Machine-learning estimates, not calculations

4H-carborundum, As–S defect pair (As_{Si}–S_{C}) by surrogate HSE06 hybrid DFT => binding energy (positive if they attract) (between neutral defects) 1.05 eV
monoclinic hafnium dioxide [#14], La–O defect pair (La_{Hf}–O_{i}) by estimated HSE06 hybrid DFT => binding energy (positive if they attract) (La_Hf(-1) + O_i(+1) → La_Hf–O_i(0)) 0.92 eV
wurtzite aluminium nitride, Nb–H defect pair (Nb_{Al}–H_{i}) by ML-predicted HSE06 hybrid DFT (remark: shallow levels aren't counted) => transition level above valence band (+3/+1) 1.62 eV
C-type yttrium(III) oxide, Ca–Li defect pair (Ca_{Y}–Li_{i}) by ML-HSE06 hybrid DFT => binding energy (positive if they attract) (Ca_Y(0) + Li_i(+1) → Ca_Y–Li_i(+1)) 0.23 eV